# Learned estimates of DFT results

InGaAs (In fraction 0.125)/Al0.625Ga0.375As0.6875P0.3125 heterostructure (substrate: GaAs(110)); ML-HSE06 + spin-orbit coupling; predicted second layer's gap 1.97 eV
In0.5625Al0.4375As0.4375P0.5625/InSb heterostructure (substrate: GaSb(001)); ML-HSE06 + spin-orbit coupling; predicted second layer's gap 0.133 eV
InGaSb (In fraction 0.4375)/InGaAs (In fraction 0.875) heterostructure (substrate: InAs(001)); ML-HSE06 + spin-orbit coupling; predicted second layer's gap 0.265 eV
ZnTe/InGaAs (In fraction 0.3125) heterostructure (substrate: In0.75Al0.25As(001)); ML-HSE06 + spin-orbit coupling; predicted second layer's gap 0.416 eV
SiGe (Ge fraction 0.96875)/SiSn (Sn fraction 0.0625) heterostructure (substrate: Ge(001)); ML-HSE06 + spin-orbit coupling; predicted second layer's gap 0.530 eV
Al0.0625Ga0.9375As0.25P0.75/Al0.5Ga0.5As0.8125Sb0.1875 heterostructure (substrate: GaAs(001)); ML-HSE06 + spin-orbit coupling; predicted second layer's gap 1.54 eV
Al0.3125Ga0.6875N/In0.375Ga0.625N on Al0.1875Ga0.8125N(0001); ML-HSE06 + spin-orbit coupling; predicted second layer's gap 1.76 eV
In0.0625Ga0.9375N/Al0.125Ga0.875N on In0.125Ga0.875N(10−10); ML-HSE06 + spin-orbit coupling; predicted second layer's gap 3.10 eV
MgS0.5625Se0.1875Te0.25/GaAsP (P fraction 0.1875) heterostructure (substrate: AlAs0.875Sb0.125(001)); ML-HSE06 + spin-orbit coupling; predicted second layer's gap 1.25 eV
InAsP (P fraction 0.25)/SiGe (Ge fraction 0.90625) heterostructure (substrate: In0.75Al0.25P(001)); ML-HSE06 + spin-orbit coupling; predicted second layer's gap 0.476 eV
ZnTe/In0.8125Ga0.1875As0.875P0.125 heterostructure (substrate: Zn0.5Cd0.3125Mg0.1875Te(001)); ML-HSE06 + spin-orbit coupling; predicted second layer's gap 0.220 eV
MgSSe (Se fraction 0.75)/GeSn (Sn fraction 0.0625) heterostructure (substrate: InP(001)); ML-HSE06 + spin-orbit coupling; predicted second layer's gap 0.282 eV
In0.5Al0.125Ga0.375As/In0.6875Ga0.3125As0.8125P0.1875 heterostructure (substrate: GaAs(001)); ML-HSE06 + spin-orbit coupling; predicted second layer's gap 0.72 eV
InP/ZnS0.375Te0.625 on InP(001); ML-HSE06 + spin-orbit coupling; predicted second layer's gap 1.83 eV
AlGaN (Al fraction 0.75)/InGaN (In fraction 0.1875) heterostructure (substrate: GaN(0001)); ML-HSE06 + spin-orbit coupling; predicted second layer's gap 2.43 eV
InAlAs (In fraction 0.4375)/InP heterostructure (substrate: AlAs0.6875Sb0.3125(001)); ML-HSE06 + spin-orbit coupling; predicted second layer's gap 1.41 eV
AlAsP (P fraction 0.5)/Al0.1875Ga0.8125As0.75Sb0.25 heterostructure (substrate: In0.25Al0.75P(001)); ML-HSE06 + spin-orbit coupling; predicted second layer's gap 1.20 eV
AlGaN (Al fraction 0.1875)/Mg0.1875Cd0.25Zn0.5625O heterostructure (substrate: GaN(10−10)); ML-HSE06 + spin-orbit coupling; predicted second layer's gap 2.41 eV
In0.625Al0.0625Ga0.3125As0.625P0.375/InGaAs (In fraction 0.375) heterostructure (substrate: InP(001)); ML-HSE06 + spin-orbit coupling; predicted second layer's gap 0.597 eV
AlAs0.875P0.125/AlAs on GaSb(001); ML-HSE06 + spin-orbit coupling; predicted second layer's gap 1.07 eV
InAlAs (In fraction 0.75)/AlAsSb (Sb fraction 0.0625) heterostructure (substrate: InP(001)); ML-HSE06 + spin-orbit coupling; predicted second layer's gap 1.57 eV
Si0.84375Ge0.15625/AlAs0.5625P0.4375 on GaAs(001); ML-HSE06 + spin-orbit coupling; predicted second layer's gap 1.82 eV
ZnCdTe (Zn fraction 0.0625)/Hg0.3125Zn0.5625Cd0.125Te heterostructure (substrate: CdTe(001)); ML-HSE06 + spin-orbit coupling; predicted second layer's gap 0.76 eV
GaAsSb (Sb fraction 0.875)/Al0.6875Ga0.3125As0.4375Sb0.5625 heterostructure (substrate: InAs(001)); ML-HSE06 + spin-orbit coupling; predicted second layer's gap 1.27 eV